All results below come from a machine-learned surrogate that estimates what the named method would give; none is a calculation or measurement. Some random noise has been added.

We consider interstitial Al next to interstitial Zn in ceria (CeO2) (Fm-3m), for which the ML-DFT-HSE06 pairing energy (neutral pair from neutral constituents, > 0 is attractive) is 0.78 eV.
The predicted Eb (positive if bound) for neutral pair from neutral constituents for As on Ce's site next to Cr on Ce's site in ceria (CeO2) (Fm-3m), using ML-DFT-HSE06, is about 1.52 eV.
Within ML-DFT-HSE06, the binding energy E_b (positive if bound) for neutral pair from neutral constituents for the (Li_Ga–Ag_i) defect complex in monoclinic Ga2O3 comes to 4.6 eV.
For the nearest-neighbour configuration of Li substituting for W and a vacancy on the Se sublattice in ML WSe2, the ML-DFT-HSE06 pair stabilization energy (energy saved by combining two neutral defects into a neutral complex) is about 1.3 eV.
Result for the Cl<sub>N</sub>-Sb<sub>Al</sub> complex in wurtzite AlN (P6<sub>3</sub>mc), ML-DFT-HSE06 level, binding energy (positive if they attract) (between neutral defects): 0.5 eV.
Estimated complex binding energy (neutral defects, energy cost of separating the pair) for Ba_{Hf}-H_{O} in monoclinic hafnium oxide (No. 14) (ML-DFT-HSE06): 1.99 eV.
ML-DFT-HSE06 | Bi_O-Al_i in rutile germanium oxide (P42/mnm, #136) | pairing energy for neutral pair from neutral constituents (positive = bound) | 0.1 eV
Evaluating the binding energy (positive if they attract) (between neutral defects) for the nickel–vacancy complex (Ni_La–Vac_O) in A-La2O3 with ML-DFT-HSE06 gives about 1.4 eV.
